# A fitted model's guesses for real and hypothetical materials

With ML-r2SCAN, we obtain for a (10-12)-oriented Hf2TlO surface [P6_3/mmc, no. 194] a work function Φ of 3.73 eV.
With ML-r²SCAN+rVV10, we obtain for LiMgVSe4 [I-4, no. 82] a hole effective mass of 1.66 m0.
With ML-r2SCAN, we obtain for a (301)-oriented Ba3RuH6O surface [P4/mbm, no. 127] (from the bulk band edges) a valence band maximum below the vacuum level of 3.03 eV.
Calculations on iridium in nickel at 800 K with ML-r2SCAN yield a grain boundary segregation free energy of -0.21 eV.
With ML-r²SCAN+rVV10, we obtain for the (211) surface of Hf3Pt2 [P4/mbm] a specific surface energy of 2.15 J m-2.
Calculations on La3ZnGe [P-1] with ML-r2SCAN yield a bulk modulus K of 42.5 GPa.
With ML-r²SCAN+rVV10 with HSE06 band edges, we obtain for a Va_Mn center in Mn2GeSe4 olivine (in the growth that favours it most) (remark: further charges may be stable) a defect formation energy E^f for a mid-gap Fermi level of 0.29 eV.
Calculations on amorphous Hf68Ti21Ni11 oxynitride with 24% N with ML-r²SCAN+rVV10 (remark: a learned potential made the glass) yield a ΔEf of -3.01 eV per atom.